Approximate values from a learned model for possibly hypothetical materials (not calculations)

an ML model of a dielectric-dependent hybrid + spin-orbit coupling run on NaTaO₃/KTaO₃ heterojunction on a (001) PbTiO₃ substrate (remark: this method failed a lab check) finished: valence band step from KTaO₃ to NaTaO₃ = -0.05 eV
ML-r2SCAN run on La₅IrSe₄ (I4/m), La_Ir + Ir_La antisite pair, charge: 0 finished: total energy change on exchanging the positions of two nearby atoms = 5.27 eV
ML-r2SCAN+rVV10 run on LiMnInSb₆ (P2₁/c), 300 K finished: κL (isotopically pure) = 1.06 W/(m K)
ML-r2SCAN run on SrMg₅U₃AsN₉ (P3₂21) finished: ΔEf = -1.24 eV per atom
ML-r2SCAN run on Re₃Hf deposited on a-HfO₂ (remark: a learned potential made the glass; this method failed a lab check) finished: effective metal work function = 3.76 eV
ML-r2SCAN+D3 run on amorphous Ge21Si7Se57Te15 (remark: a learned potential made the glass) finished: estimated E_gap (excl. tail states) = 1.55 eV
ML-r2SCAN run on TaFeSi(100) surface (Pnma) finished: surface energy γ = 2.96 J/m^2
ML-r2SCAN run on amorphous Hf84Ni9Lu7 oxide (remark: a learned potential made the glass) finished: static dielectric constant = 18.8
ML-r2SCAN run on non-crystalline Ni₆₈Zr₃₂ (remark: a learned potential made the glass) finished: material density = 8.15 g cm⁻³
ML-r2SCAN run on crystalline NbC deposited on a-HfSiO₄, with 4.5 O/nm² at the interface (remark: a learned potential made the glass; this method failed a lab check) finished: effective metal work function = 4.21 eV
ML-HSE06 run on Rb2WCl2F4 (C2/m) finished: optical dielectric constant = 2.41
ML-r2SCAN run on Ca₆Pd₃PtO₁₂ (Amm2) finished: modulus of rigidity = 48.5 GPa